crystal  symmetry  case  theory  remark  result
tetragonal SnIn2O4  I4_1/amd  -  ML-r2SCAN+U  -  hole mass 1.71 m_e
tetragonal BaCu2Sn2  P4/nmm  (102) slab  ML-r2SCAN  -  work function 3.51 eV
PbHfO3/Ba0.5Pb0.5Zr0.75Ge0.25O3 on BaHf0.25Ti0.75O3(001)  -  -  an ML model of a dielectric-dependent hybrid + spin-orbit coupling  this method failed a lab check  hole barrier from the first layer into the second 0.23 eV
orthorhombic Y3Ga5  Fdd2  (132) slab  ML-r2SCAN  -  adsorption energy of H by r2SCAN -0.72 eV
SiAlOxNy glass (Si:Al = 86:14, O:N = 90:10)  -  -  an ML model of a learned potential  -  density 2.35 g/cm³
trigonal Y2Al2Si2Cr  P-3m1  (01-11) slab  ML-r2SCAN+rVV10  -  surface energy 1.39 J/m2
orthorhombic Cu5As2  Ibam  -  ML-r2SCAN  -  mean linear thermal expansion at 300 K 20.1 ppm/K
tetragonal GaAlN2  I-42d  Mg-for-Ga substitution  ML-DD-RSH-CAM  further charges may be stable  transition level above valence band (0/-1) 1.08 eV
monoclinic Zn6Ni3Se2SO18  C2/c  -  ML-r2SCAN  -  bulk modulus 134 GPa
trigonal Cs4SI2NCl  P3_1  -  ML-r2SCAN  -  formation energy -1.46 eV/atom
cubic ZnAl2O4(110) deposited on trigonal ZrSe2(0001), fit 2  -  -  ML-r2SCAN+rVV10 with HSE06 band edges  -  valence offset (film less substrate) -2.36 eV
C24H22N8O8Zn  P-1  -  ML-r2SCAN+rVV10  -  hole mass 11.5 m_e
Cmcm NaAlF4(010) on P212121 Ag2SiO3(011)  -  -  ML-r2SCAN+rVV10 with HSE06 band edges  -  valence offset (film less substrate) -4.18 eV
P4/mmm TiAl(101) on Fm-3m LaP(100)  -  -  ML-r2SCAN+rVV10 with HSE06 band edges  this method failed a lab check  electron barrier -0.49 eV
Ge26Sb11Se50Si13 glass  -  -  ML-r2SCAN+D3  a learned potential made the glass  formation energy -0.17 eV/atom
monoclinic Sr2YMn2FeO9  P2_1/c  -  ML-r2SCAN+U  -  predicted band gap 1.26 eV
Ca2Al2O5  Ima2  Cr on Al's site  ML-HSE06  further charges may be stable  transition level above valence band (0/-1) 4.27 eV
Bi2Te2WSe5O5  P21/c  -  ML-r2SCAN  -  mean lattice thermal conductivity with one isotope of each element at 300 K by the Boltzmann equation in r2SCAN 0.94 W/(m K)
amorphous Al47Si40Y13 oxide  -  -  ML-r2SCAN+rVV10  a learned potential made the glass  density 3.06 g/cm³
Bi7TaO16  P-1  -  ML-r2SCAN  -  formation energy -1.44 eV/atom
cubic elemental manganese  Im-3m  dilute-limit Fe incorporation  ML-r2SCAN  -  heat of solution from its element -0.02 eV
orthorhombic AlInN2(100) [wurtzite (11-20)] deposited on trigonal SnSe2(0001)  -  -  ML-r2SCAN+rVV10 with HSE06 band edges  -  valence offset (film less substrate) 0.26 eV
rhombohedral CoNi6As  R-3  (0001) slab  ML-r2SCAN  -  work function 4.86 eV
SiGaOxNy glass (Si:Ga = 69:31, O:N = 72:28)  -  -  ML-r2SCAN+rVV10  a learned potential made the glass  Young's modulus 110 GPa
hexagonal Ti(10-11) deposited on orthorhombic SrV2O6(101)  -  -  ML-r2SCAN+rVV10  this method failed a lab check  work of separation 4.08 J/m²
Yb on 6H-SiC(000-1)  -  -  ML-r2SCAN with HSE06 band edges  this method failed a lab check  electron barrier 2.00 eV
monoclinic Sc5Ni  C2/m  -  ML-r2SCAN  -  formation energy -0.10 eV/atom
orthorhombic NdScO3(101) deposited on GaSe(0001) [P6_3/mmc]  -  -  ML-r2SCAN+rVV10 with HSE06 band edges  4f levels left out  valence offset (film less substrate) -0.53 eV
TiTe2–1L HfS2 interface  -  -  ML-r2SCAN+rVV10  -  unrelaxed work of separation 0.25 J/m²
monoclinic Ba3SrAg2  C2/m  -  ML-r2SCAN  -  resistivity at 300 K 65 μΩ cm
orthorhombic SiSe2(100) deposited on trigonal SiO2(01-11)  -  -  ML-r2SCAN+rVV10 with HSE06 band edges  -  valence offset (film less substrate) 3.00 eV
monolayer PtS2 on Cr(100)  -  -  ML-r2SCAN+rVV10  -  unrelaxed work of separation 5.23 J/m²